Machine-learning estimates, not calculations

* ZrRh₃ (110) (Pm-3m) with a Bi (01-12) (R-3m) overlayer: ML-predicted r2SCAN+rVV10 work of separation 2.95 J/m²
* C (0001) (P6₃/mmc) with a Rh (110) (Fm-3m) overlayer: ML-predicted r2SCAN+rVV10 work of separation 1.09 J/m²
* Pbam Ru5Si3(100) on P63/mmc Ti3AlC2(0001): ML-predicted r2SCAN+rVV10 work of separation 5.04 J/m²
* Pm-3m TmAu(111) on Pm-3n V3Ge(111): ML-predicted r2SCAN+rVV10 work of separation 3.01 J/m²